## Sr5NiGa2 in I4/mcm
ML-r²SCAN+rVV10 results
magnetisation: 0.020 T

## Co6Ag5F7 in C2
ML-r²SCAN+U results
log moment slope with log volume: 0.10

## Y11FeAl20O48 in F222
ML-r²SCAN results
largest clamped film e31f: 0.117 C/m²

## BaLaAlTe4 in P21/m
ML-r²SCAN+rVV10 results
predicted least direct gap slope with log volume: 3.18 eV

## Mg2FeRh9Se12 in P-43m
ML-r²SCAN results
cohesive energy: 4.20 eV/atom

## Ba2Bi10O17 in P1
ML-r²SCAN+rVV10 results
gap slope with pressure: -63 meV/GPa

## K3ScCr2Se6 in C2/m
ML-r²SCAN+rVV10 results
Young's modulus: 74 GPa

## ScMo4Nb2 in Ama2
ML-r²SCAN results
lowest plasmon: 11.4 eV